Predictions of a model fitted to DFT for possibly hypothetical materials (not calculations).

crystal & symmetry & case & theory & remark & result \\
\hline
(012)-oriented Se$_4$SiSr$_2$ surface & P2$_1$/m & from the bulk band edges & ML-hybrid DFT (HSE06) & - & ionization energy 4.91 eV \\
Sr2NbLaN6 & Fm-3m & - & ML-hybrid DFT (HSE06) & - & predicted band gap 0.73 eV \\
RbGeI$_3$(100)/SrS$_2$(001), fit 2 & - & - & ML-r²SCAN+rVV10 with HSE06 band edges & - & valence offset (film less substrate) 1.10 eV \\
O$_6$Sc$_3$Y & P2$_1$/m & F at the O position, at the chemical potential limit most favorable to the defect & ML-r²SCAN with HSE06 band edges & further charges may be stable & formation energy with Fermi level in mid gap -1.93 eV \\
CaSb$_2$O$_6$(10$\bar{1}$1)/CsICl$_2$(11$\bar{2}$0) & - & - & ML-r²SCAN+rVV10 with HSE06 band edges & - & valence offset (film less substrate) -1.73 eV \\
MoPt$_2$Si$_3$/AlGaN$_2$(0001) Schottky junction & - & - & ML-DFT (r2SCAN) & - & interface energy 1.15 J/m² \\
titanium iron cobalt germanide TiFeCoGe2 & I-4, #82 & - & ML-DFT (r2SCAN) & - & plasma frequency 1.74 eV \\
ZrOs$_2$/AlGaAs$_2$(001) Schottky junction & - & - & ML-DFT (r2SCAN) & - & interface energy 0.66 J/m² \\
Ca$_2$Cu$_3$O$_5$ & Cmmm & - & ML-DFT (r2SCAN) & - & electron effective mass 2.07 electron masses \\
Rh5Pb & Cmmm & - & ML-DFT (r2SCAN) & - & predicted band gap 0.00 eV \\
amorphous Hf$_{15}$Ta$_{10.5}$W$_{4.5}$O$_{69.9}$ & - & - & ML-r²SCAN with HSE06's shift & a learned potential made the glass; this method failed a lab check & predicted Tauc gap 4.32 eV \\
Pt3S4 & R-3m & (10-17) surface & ML-DFT (r2SCAN) & - & work function 5.44 eV \\
amorphous Mg51Si41Ti8 oxide & - & - & ML-DFT (r2SCAN) & a learned potential made the glass & static dielectric constant 8.2 \\
WNi$_4$/CdZnTe$_2$(001) Schottky junction & - & - & ML-DFT (r2SCAN) & - & interface energy 1.16 J/m² \\
CuCl(110) on MoO$_3$(100) & - & - & ML-r²SCAN+rVV10 & this method failed a lab check & work of separation 0.33 J/m² \\
YCu$_2$/InAs(110) Schottky junction & - & - & ML-r²SCAN with HSE06 band edges & this method failed a lab check & electron barrier -0.57 eV \\
(131)-oriented CaCu$_4$Ga surface & Cmmm & - & ML-DFT (r2SCAN) & - & surface energy 1.26 J/m² \\
Rh$_{10}$Ta$_3$Zn$_5$Zr$_2$ & C2/m & - & ML-DFT (r2SCAN) & - & shear modulus 68 GPa \\
BaBi$_3$Fe$_3$O$_{12}$Ti & R3 & - & ML-hybrid DFT (HSE06) & - & electronic permittivity 5.83 \\
Ca$_6$O$_8$Zr & Fm$\bar{3}$m & (Zr_Ca + Ca_Zr) defect complex, charge: 0 & ML-DFT (r2SCAN) & - & energy to exchange two nearby atoms 1.61 eV \\
Ag$_8$BaSb$_4$Sr & R$\bar{3}$m & - & ML-r²SCAN+rVV10 & - & shear modulus 17.3 GPa \\
La$_2$Si$_2$O$_7$(100)/CuGaSe$_2$(110) & - & - & ML-r²SCAN+rVV10 with HSE06 band edges & - & valence offset (film less substrate) -2.65 eV \\
FeO$_6$PY & C2/c & - & ML-r²SCAN+U & - & predicted band gap 0.92 eV \\
(10$\bar{1}$)-oriented Cs$_2$Te$_4$U surface & C2/c & - & ML-r²SCAN+rVV10 & - & ionization energy 3.98 eV \\